Machine-learning estimates, not calculations

Compound; Space group; Case; Method; Result
cubic In₂O₃; -; sulfur–calcium defect pair (S_O–Ca_In); ML-estimated HSE06; binding energy ((Ca_In-S_O)⁺ formed from Ca_In⁻ + S_O²⁺, isolated defects minus complex) 1.18 eV
HfO₂; Pca2₁; complex formed by vanadium in an interstitial position and hafnium-site strontium; ML-HSE06; binding energy ((Sr_Hf-vanadiumᵢ)³⁻ formed from Sr_Hf²⁻ + vanadiumᵢ⁻, isolated defects minus complex) 0.19 eV
monoclinic ZrO2; P21/c; Ge on Zr's site next to interstitial Ni; ML-HSE06; binding energy ((Ge_Zr-Niᵢ)²⁻ formed from Ge_Zr²⁻ + Niᵢ⁰, isolated defects minus complex) 0.76 eV
β-Si₃N₄; -; complex formed by vanadium in an interstitial position and nitrogen-site phosphorus; ML-predicted HSE06; binding energy ((P_N-vanadiumᵢ)⁻ formed from P_N⁰ + vanadiumᵢ⁻, isolated defects minus complex) 1.14 eV
alpha-Al₂O₃; -; zinc–boron defect pair (Zn_Al–B_Al); estimated HSE06; binding energy (Fermi energy at the conduction band edge, isolated defects minus complex) -0.38 eV
cubic GaAs; -; oxygen–indium defect pair (Oᵢ–In_Ga); ML-predicted HSE06; binding energy ((In_Ga-Oᵢ)⁰ formed from In_Ga⁰ + Oᵢ⁰, isolated defects minus complex) -0.05 eV
zinc blende InP; -; zirconium–gallium defect pair (Zr_In–Ga_P); surrogate HSE06; binding energy ((Ga_P-Zr_In)⁺ formed from Ga_P⁰ + Zr_In⁺, isolated defects minus complex) 0.33 eV
rutile GeO₂; -; tellurium–sulfur defect pair (Te_O–S_O); ML-HSE06; binding energy ((S_O-Te_O)²⁺ formed from S_O⁰ + Te_O²⁺, isolated defects minus complex) 1.17 eV
wurtzite AlN; P63mc; B on Al's site next to Sn on Al's site; estimated HSE06; binding energy ((B_Al-Sn_Al)⁺ formed from B_Al⁰ + Sn_Al⁺, isolated defects minus complex) 0.21 eV
4H-SiC; P6₃mc; yttrium–oxygen defect pair (Y_C–O_Si); ML-predicted HSE06; binding energy ((O_Si-Y_C)³⁺ formed from O_Si⁺ + Y_C²⁺, isolated defects minus complex) 2.73 eV
zircon-type HfSiO₄; -; scandium–phosphorus defect pair (Sc_Hf–P_Si); estimated HSE06; binding energy (Fermi energy at the valence band edge, isolated defects minus complex) -0.04 eV
HfZrO₄; Pc; tellurium–boron defect pair (Te_O–B_Hf), ordered alloy structure; ML-estimated HSE06; binding energy ((B_Hf-Te_O)⁻ formed from B_Hf⁻ + Te_O⁰, isolated defects minus complex) 2.17 eV